Machine-learning estimates, not calculations

formula	space group	system	method	result
4H-SiC	-	Ag on Si's site next to Ge on Si's site	ML-estimated HSE06	binding energy (attraction positive) for Ag_Si(-2) + Ge_Si(0) → Ag_Si–Ge_Si(-2) -0.07 eV
HfO2	Pca21	complex of a Mg atom occupying a Hf site and interstitial Cr	estimated HSE06	equilibrium binding energy at the conduction band's bottom -0.43 eV